## ErPt2 on InP(001)
ML-r2SCAN with HSE06 band edges results
remark: this method failed a lab check; 4f levels left out
electron barrier: 0.18 eV

## RuB2 deposited on N-terminated diamond(001)
ML-r2SCAN with HSE06 band edges results
remark: this method failed a lab check
electron barrier: 3.20 eV

## ZrAl3 on AlGaAs2(001)
ML-r2SCAN with HSE06 band edges results
remark: this method failed a lab check
electron barrier: 0.74 eV

## RhAs deposited on GaP(001)
ML-r2SCAN with HSE06 band edges results
remark: this method failed a lab check
electron barrier: 1.30 eV